Machine-learning estimates, not calculations

## AcH2 (111) on a Bi2Ir2O7 (111) substrate
ML-predicted r2SCAN+rVV10 results
work of separation: 3.81 J/m²

## C2/m Hf2Te(001) on I4/mcm BaTe2(100)
ML-predicted r2SCAN+rVV10 results
remark: this method failed a lab check: work of separation
work of separation: 1.02 J/m²